Machine-learning estimates, not calculations

## diamond cubic Si, K-Pd pair (K_i–Pd_Si)
ML-predicted HSE results
binding energy (positive if they attract) (Fermi level at the conduction band's bottom): 0.76 eV